Output of a DFT surrogate for possibly hypothetical materials (not calculations):

Pnma HfSi (210) on a Fddd TiGe₂ (001) substrate, coincidence cell 4 by ML-r2SCAN+rVV10 -> Φ(HfSi) − Φ(TiGe₂) 0.22 eV
RuBi₄Sb₂ (R3̄m) by ML-r²SCAN -> imaginary dielectric function ε2 (interband only) at 0.5 eV 63
SbMnTaO₆ (Pm) by ML-r2SCAN+U -> tensile modulus 214 GPa
InAu₂Rh (P6₃/mmc) by ML-r²SCAN -> specific heat at constant volume at 298 K 0.158 J g⁻¹ K⁻¹
Sn₂Ag₃Sr₂ (C2/m) by ML-r²SCAN -> CIELAB lightness 78.9
AlGa₂Ir₄Y (R3̄m) by ML-r²SCAN -> imaginary dielectric function ε2 (interband only) at 1.25 eV 27.5
Na₄P₂Se₇ (C2/c) by ML-r²SCAN -> refr. index 2.18
V₄SrO₉ (P2/c) by ML-r2SCAN+U -> magnetic ordering temperature in the mean-field approximation 113 K
Ga₃NpO₈ (P2₁/c) by ML-r²SCAN -> maximum spin moment within an atomic sphere 0.92 μB
Cu₃Ga₄V₄Ca₄ (Pmc2₁) by ML-r²SCAN -> 633 nm reflectance 53.1 %
junction between ZnSe₀.₂₅Te₀.₇₅ and MgS₀.₁₈₇₅Se₀.₇₅Te₀.₀₆₂₅, strained to AlSb (001) by ML-HSE06 + spin-orbit coupling -> estimated energy gap of ZnSe₀.₂₅Te₀.₇₅ 1.55 eV
AsSCl (P3m1) by ML-r2SCAN+rVV10 -> conduction-band effective mass parallel to the ab plane 0.35 m_e